# Predictions of a model fitted to DFT for possibly hypothetical materials (not simulated directly)

When TiGa8Al2 [P4/mmm] is calculated with ML-r2SCAN, the ωp is 6.0 eV.
When a neutral Fe vacancy in FePdSi [Pnma] (Fe-rich) is calculated with ML-r2SCAN, the ΔEf is 0.9 eV.
We ran ML-r2SCAN on LiCaNpO5 [C2/c] and found that its mean linear CTE at 300 K is 11 ppm/°C.
We ran ML-r2SCAN on Ca4PdO6 [R-3c] (at a temperature of 300 K) and found that its isotopically pure lattice thermal conductivity is 4 W/(m K).
We ran ML-r2SCAN+rVV10 with HSE06 band edges on Mo (110)/Pb-terminated PbTiO3 (100) and found that its Schottky barrier Φn is 0.7 eV.
When Ag4Ga [I4/m] is calculated with ML-r2SCAN+rVV10, the G is 23 GPa.
We ran ML-GW (G0W0@r2SCAN) on CuGaTeSe [Cc] and found that its estimated band gap is 1.0 eV.
When ordered Al0.8Ga0.2As [I-4] is calculated with ML-HSEsol, the heat of formation is -0.6 eV atom⁻¹.
We ran ML-r2SCAN on a learned potential's paths on Lu diffusion via vacancies in Lu5Si3 [P63/mcm] (path: the easiest) and found that its migration energy barrier is 1.3 eV.
We ran ML-r2SCAN+rVV10 on LaCuO2 [R-3] and found that its effective mass of a hole (m*h) is 7 mₑ.
When the (331) surface of Y6Ru7In16 [Fm-3m] is calculated with ML-r2SCAN+rVV10, the specific surface energy is 1.4 J/m².
We ran ML-r2SCAN+rVV10 on SrCdPdSb2 [R-3m] and found that its K0 is 61 GPa.
We ran ML-r2SCAN on the HfZnGa2 (113) surface [P4/mmm] and found that its vacuum work function is 4.2 eV.
When Na on the Ca site in CaGeO3 [P-1] is calculated with ML-HSE06 (remark: further charges may be stable), the (+1/0) CTL above the VBM is 0.8 eV.
When NaLi2In3Se3S3 [P31m] is calculated with ML-r2SCAN, the K0 is 47 GPa.
We ran ML-r2SCAN+rVV10 on V (110)/YAlO3 (100) (remark: this method failed a lab check) and found that its work of separation (WoS) is 2.3 J/m².